Estimates for ideal, clean interfaces

Formula; Functional; Remark; Work of separation [J/m²]
NdAlO3 (10-14) (R-3c)/Rh2O3 (010) (Pbcn) interface; ML-estimated r2SCAN+rVV10; -; 2.61
Pnma YCuS2(100) on F-43m CdS(110); ML-estimated r2SCAN+rVV10; -; 0.46
TaO2 (110) (P42/mnm)/XeF3 (10-1) (P21/c) interface; ML-estimated r2SCAN+rVV10; this method failed a lab check: work of separation; 2.89
P6/mmm YbSi2(11-21) on Pm-3m SrTl(100); ML-estimated r2SCAN+rVV10; -; 1.57
Ru (0001)/Si2N2O (010) interface; ML-estimated r2SCAN+rVV10; this method failed its lab check; 2.55
Mo2N (101) (I41/amd)/Rh (111) (Fm-3m) interface; ML-estimated r2SCAN+rVV10; -; 5
Nb3Sn (110) (Pm-3n)/Ir (100) (Fm-3m) interface; ML-estimated r2SCAN+rVV10; -; 5.94
I4/m Ti5Se4(110) on R-3m NaScO2(10-14); ML-estimated r2SCAN+rVV10; this method failed a lab check: work of separation; 0.59
Se (10-10) (P3121)/MgGeO3 (110) (C2/c) interface; ML-estimated r2SCAN+rVV10; -; 0.34
Cu(111) on VC(110) (rock salt structure); ML-estimated r2SCAN+rVV10; this method has passed no lab check, and failed one on pairs that react; 3.71
Pnma Ir2Si(100) on Fm-3m Ac(100); ML-estimated r2SCAN+rVV10; -; 4.19
NiS (10-11) (R3m)/In (101) (I4/mmm) interface; ML-estimated r2SCAN+rVV10; -; 1.36
Pm-3m BaNbO3(100) on Pm-3m PrCd(100); ML-estimated r2SCAN+rVV10; -; 2.04
HfN (100) (Fm-3m)/Cu3NbS4 (110) (P-43m) interface; ML-estimated r2SCAN+rVV10; this method failed a lab check: work of separation; 1.21
In (101)/Re-terminated ReB2 (0001) interface; ML-estimated r2SCAN+rVV10; this method has passed no lab check, and failed one on pairs that react; 2.86
TiS3 (001) (P21/m)/HfO2 (010) (Pbca) interface; ML-estimated r2SCAN+rVV10; -; 0.31
YGa2 (0001) (P6/mmm)/MoGe2 (100) (Pnma) interface; ML-estimated r2SCAN+rVV10; -; 3.2
ZrMo2 (111) (Fd-3m)/SrSn (001) (Cmcm) interface; ML-estimated r2SCAN+rVV10; -; 2.34
Po (100) (Pm-3m)/CuGaTe2 (110) (I-42d) interface; ML-estimated r2SCAN+rVV10; this method failed a lab check: work of separation; 0.39
Ta2Si (112) (I4/mcm)/K2S (111) (Fm-3m) interface; ML-estimated r2SCAN+rVV10; this method failed a lab check: work of separation; 1.24
I41md NbP(101) on R-3m RbHoO2(0001); ML-estimated r2SCAN+rVV10; this method failed a lab check: work of separation; 0.63
Fm-3m Co2MnGa(110) on Fm-3m Mg2Si(111); ML-estimated r2SCAN+rVV10; this method failed a lab check: work of separation; 1.84
Zr3Te (110) (I-4)/GaAs (110) (F-43m) interface; ML-estimated r2SCAN+rVV10; this method failed a lab check: work of separation; 3.26
LaPt2 (111) (Fd-3m)/HfB2 (10-11) (P6/mmm) interface; ML-estimated r2SCAN+rVV10; -; 3.02